These calculated values have been blurred a little, so none is exact.

The entry for a Ba_Hf-S_O pair in monoclinic hafnium oxide (P21/c, No. 14) records the approximate r2SCAN metastable double donor level (2+/+) above Ev as 2.32 eV.
Checked the approximate r2SCAN activation energy for diffusion for vacancy-mediated Ti diffusion on the Pt sublattice in Pt (platinum) (remark: The lowest form has the vacancy as far from the guest as the definition allows, so they may repel, and be kept together only by the definition) and got about 2.42 eV.
The value we adopt for the approximate HSE06 binding energy for neutral defects (positive = bound) of Be on Ga's site next to S on As's site in CuAu-I ordered InGaAs2 (P-4m2, an ordered alloy) is about 1.25 eV.
Estimated segregation energy from bulk Al0.5Ga0.5As for Be in place of Al or Ga at the interface of Al0.5Ga0.5As on GaAs(001) (1.56×10¹⁴ per cm²) (approximate r2SCAN): about -0.16 eV.
The approximate HSE06 number for the energy on the substitutional site in the interior of Ge relative to the main interface site of a substitutional Be impurity (Ge or Si site) at the Ge-on-Si(111) interface (sheet concentration of 1.95×10¹⁴ atoms/cm²) is -0.18 eV.
For a system consisting of Ru migration by the vacancy mechanism in Mo (Im-3m, bcc, on Mo's site, paired with a vacancy of Mo), the approximate r2SCAN vacancy–solute binding energy (positive values indicate attraction) is about 0.41 eV.
The approximate r2SCAN functional places the lowest energy found at a separation of 4.68 Å relative to the nearest-neighbor pair (charge state 0) for an Al_Zn-Li_Zn pair in monoclinic InGaZnO4 (IGZO) (P2/m, No. 10, compositionally ordered alloy) at 0.02 eV.
Property: binding energy for neutral defects (positive = bound); system: an Al_B-Mg_B pair in hexagonal boron nitride (remark: Al_B–Mg_B(0) has rearranged away from the named sites); approximate HSE06 value: 0.25 eV.
For a system consisting of Cl diffusing interstitially in cubic Y2O3 (yttrium oxide) (Ia-3, No. 206, bixbyite, charge state -1), the approximate r2SCAN Em (3D) is 1.88 eV.
With exchange and correlation described by approximate HSE06, the donor level (+/0) above Ev for a Ga_Zr-La_Zr pair in m-zirconia (remark: the host may rearrange around Ga_Zr–La_Zr(+1); a lower state of Ga_Zr–La_Zr(+1) may be missing; the host may rearrange around Ga_Zr–La_Zr(0)) is about 0.26 eV.
Within the approximate HSE06 approximation, the binding energy for (Al_Si–N_O)²⁻ from Al_Si⁻ + N_O⁻ (positive = bound) for Al on Si's site next to N on O's site in Si2N2O (Cmc21) takes the value -1.71 eV.
According to approximate r2SCAN, the unrelaxed work of separation for the Pd3Hf/a-Al2O3 interface (remark: a learned potential made the glass) equals about 1.73 J/m^2.
Approximate HSE06 metastable double donor level (2+/+) below Ec for a C_O-Cl_O pair in beta-gallium oxide (C2/m, No. 12): 2.43 eV.
For the binding energy for (La_Ca–Na_Ca)⁰ from La_Ca⁺ + Na_Ca⁻ (positive = bound) of La on Ca's site next to Na on Ca's site in CaF2 (Fm-3m), approximate r2SCAN yields 0.5 eV.
Our approximate r2SCAN estimate of the solute segregation energy at the strongest trapping site for Mn-doped Co at 400 K is -0.44 eV.
This section concerns a Mg_Zn-S_O pair in ZnO (zinc oxide), whose binding energy for neutral defects (positive = bound) in approximate HSE06 is about -0.13 eV.
